Machine-learning estimates

compound  theory  remark  conduction band offset ΔEc (positive if lower in the first layer) [eV]
In0.125Ga0.875As–GaAs0.5P0.5 heterointerface, coherently strained to (001)-oriented GaAs  ML-HSE06 + spin-orbit coupling  this method failed a lab check  0.42
Zn0.5Cd0.5Se–MgSe heterointerface, coherently strained to (001)-oriented In0.75Al0.25As  ML-HSE06 + spin-orbit coupling  this method failed a lab check  0.97
In0.625Ga0.375As0.6875P0.3125–CdS heterointerface, coherently strained to (001)-oriented InP  ML-HSE06 + spin-orbit coupling  this method failed a lab check  0.01
In0.1875Ga0.8125As0.25Sb0.75–InP heterointerface, coherently strained to (001)-oriented In0.625Al0.375As  ML-HSE06 + spin-orbit coupling  this method failed a lab check  -0.19
Si0.96875Ge0.03125–Si0.375Ge0.59375Sn0.03125 heterointerface, coherently strained to (001)-oriented Sn  ML-HSE06 + spin-orbit coupling  this method failed a lab check  0.44
GaSb–In0.3125Al0.125Ga0.5625As0.5Sb0.5 heterointerface, coherently strained to (001)-oriented InAs  ML-HSE06 + spin-orbit coupling  this method failed a lab check  -0.38
AlAs0.1875Sb0.8125/AlP on InP(001)  ML-HSE06 + spin-orbit coupling  this method failed a lab check  -0.61
GaAs0.125P0.875–In0.1875Al0.1875Ga0.625P heterointerface, coherently strained to (110)-oriented Ge  ML-HSE06 + spin-orbit coupling  this method failed a lab check  0.11
InAs/Al0.0625Ga0.9375As0.0625Sb0.9375 on InAs(110)  ML-HSE06 + spin-orbit coupling  this method failed a lab check  0.88
Si0.8125Ge0.1875–Si heterointerface, coherently strained to (110)-oriented Si0.25Ge0.75  ML-HSE06 + spin-orbit coupling  this method failed a lab check  -0.11
In0.5Al0.5As0.6875P0.3125–In0.25Ga0.75As0.5625Sb0.4375 heterointerface, coherently strained to (001)-oriented In0.875Al0.125As  ML-HSE06 + spin-orbit coupling  this method failed a lab check  -0.37
GaAs–Hg0.625Zn0.375S heterointerface, coherently strained to (110)-oriented AlAs0.25P0.75  ML-HSE06 + spin-orbit coupling  this method failed a lab check  -1.02